Estimates, from a fitted model

Columns: ML-estimated refractive index n; ML-estimated bulk modulus [gigapascals]; ML-estimated heat conductivity [W/(m K)]; ML-estimated highest phonon frequency [cm⁻¹]; ML-estimated hardness [GPa]
Ca(LiO)2 = 1.7 88 12.0 520 3.63
Na3WO3F3 = 1.5 44.3 1.95 923 2.31
Re0.95Os0.05O2 = 2.8 280 14.3 772 15.3
CuAs2S4 = 2.8 20.9 1.77 402 0.99
In2BeO4 = 2.0 184 11.6 810 9.3
Zn0.97Co0.014Fe0.01Ca0.006C0.7Ti0.3O3 = 1.9 124 2.25 1390 4.82
Sr3Al2Ge3O12 = 1.8 141 4.13 882 11.9
Hg(NH3)2Br2 (Imma) = 1.8 20.6 0.98 2511 0.73
TlAg(CO)2 = 2.2 30.7 1.14 1738 1.98
RbCoI3 = 2.0 14.1 0.67 202 0.78
F2 = 1.4 4.01 2.33 1108 0.52
Yb0.98Y0.02PO4 = 1.7 146 5.2 1083 9.1
Ba2HoTaO6 = 2.1 156 3.25 816 8.2
Sr1.5Ca1.5Ga2H12O12 (Ia-3d) = 1.6 53 1.63 3181 2.58
Nd4Fe2O9 = 2.2 139 4.03 664 6.5
Cs2Ca2(SeO4)3 (P213) = 1.6 32.1 1.30 960 2.41
K3YMo2PbO11 = 1.9 47.5 1.26 889 3.06
Zn0.36Cd0.64Se = 2.5 57 3.21 217 1.08
Ca3FeTc2O8 = 2.5 141 3.19 740 7.6
Ba1.764H2.529I0.17Br0.83 = 2.0 28.0 1.66 927 1.88
Ta2CdAs6O21 = 1.8 50.1 2.81 1026 5.4
CsF3Mg = 1.5 44.4 2.28 460 2.14
K2Cr3Cd2O12 = 1.9 35.6 2.02 948 2.99
TeH8Br6N2 = 2.0 11.7 0.83 2308 0.71
TlSnI3 = 2.8 16.8 0.300 114 0.428
Fe2BaCuO5 (Immm) = 2.3 105 3.21 729 6.2
Nd0.015Y2.985Fe5O12 = 2.2 162 6.2 730 12.0
Ba2SiI2O3 = 1.9 35.5 1.46 1000 2.44
NaBe4VRh2S10 = 2.8 62 2.59 596 4.15
Ba2GeSe3F2 = 2.2 38.0 1.31 386 2.29
BeGeAs2 = 3.4 78 37.1 555 8.7
LiCuF3 = 1.5 56 2.55 619 2.86